Estimates, from a fitted model

# ML-estimated band gap [electron volts]
Tb(KTe)₃, 2.14
RbBaPS₄, 3.94
Rb₆Ag₂Ge₃Se₁₀, 2.03
Zn₀.₀₃₉Fe₁.₉₆₁O₃ [#167], 2.17
NaCdP, 1.07
BaSn0.2C0.8O3, 4.90
Al₂Zn₀.₈Hg₀.₂S₄ [#227], 3.14
Ga₆H₄C₁₁N₂₂, 4.46